Estimates for ideal, clean interfaces

ML-r²SCAN+rVV10 predicts that rhombohedral LaAlO3(0001) covered by CsCl-type PrHg(111) (remark: this method failed a lab check: work of separation) has a work of separation of 1.45 J/m².
ML-r²SCAN+rVV10 gives tetragonal ZrO2(101) covered by tetragonal FePt(101) (remark: this method failed a lab check: work of separation) a work of separation of 1.24 J/m².
ML-r²SCAN+rVV10 predicts that PbFCl-type BaHBr(001) covered by orthorhombic CuTe(001) (remark: this method failed a lab check: work of separation) has a work of separation of 0.22 J/m².
ML-r²SCAN+rVV10 predicts that tetragonal InGaP2(100) [zincblende (110)] covered by tetragonal Cu2S(100) has a work of separation of 0.75 J/m².
ML-r²SCAN+rVV10 gives Fd-3m Ti2C(111) on F-43m CuI(110) (remark: this method failed a lab check: work of separation) a work of separation of 2.25 J/m².
ML-r²SCAN+rVV10 gives hexagonal Nb4AlC3(0001) covered by orthorhombic ZrGe2(010) a work of separation of 4.37 J/m².
ML-r²SCAN+rVV10 gives trigonal SrMg2Bi2(10-11) covered by orthorhombic Pd3B(110) (remark: this method failed a lab check: work of separation) a work of separation of 1.8 J/m².
ML-r²SCAN+rVV10 gives orthorhombic CoGe2(110) covered by cubic Fe4N(111) a work of separation of 3.85 J/m².
ML-r²SCAN+rVV10 gives orthorhombic MoO3(100) covered by trigonal AgScSe2(10-12) a work of separation of 0.62 J/m².
ML-r²SCAN+rVV10 predicts that trigonal Sm2O2S(0001) covered by orthorhombic Cu2SnTe3(101) (remark: this method failed a lab check: work of separation) has a work of separation of 0.47 J/m².
ML-r²SCAN+rVV10 gives Fd-3m LiZn(110) on Fm-3m Al(111) a work of separation of 1.8 J/m².
ML-r²SCAN+rVV10 predicts that 1T-PtTe2(0001) covered by cubic Co2MnSi(111) has a work of separation of 2.51 J/m².